Approximate values from a learned model (not first-principles results).

Compound  Space group  Theory  Result
CeNiGe₁₅IrPt₁₂  C222, orthorhombic  ML-DFT (r2SCAN)  unscreened plasma frequency 2.59 eV
La6Ru2In  C2/m  ML-DFT (r2SCAN)  unscreened plasma frequency 2.57 eV
Li₂Nb₅C₃  R-3m, rhombohedral  ML-r2SCAN+rVV10  unscreened plasma frequency 3.08 eV
NbB₄  Pnnm, orthorhombic  ML-DFT (r2SCAN)  Drude plasma frequency calculated with r2SCAN 4.63 eV
CrGeOY  P4/mmm, tetragonal  ML-DFT (r2SCAN)  unscreened plasma frequency 3.23 eV
LaPt₃Al₆  P2₁/m, monoclinic  ML-DFT (r2SCAN)  unscreened plasma frequency 3.56 eV
LaMn₁₀Ge₂  I4₁, tetragonal  ML-DFT (r2SCAN)  unscreened plasma frequency 1.32 eV
NaPdAl4As2  R-3m  ML-DFT (r2SCAN)  unscreened plasma frequency 3.69 eV
Mn₂Zn₁₈Cu₃Ru  C222, orthorhombic  ML-DFT (r2SCAN)  unscreened plasma frequency 3.45 eV
WAlGe  F222, orthorhombic  ML-DFT (r2SCAN)  unscreened plasma frequency 3.37 eV
Ca4MgRh  C2/c  ML-DFT (r2SCAN)  unscreened plasma frequency 2.91 eV
Co₃Ni₂Mo₆Ir₁₅Os₄  Pmm2, orthorhombic  ML-DFT (r2SCAN)  Drude plasma frequency calculated with r2SCAN 3.47 eV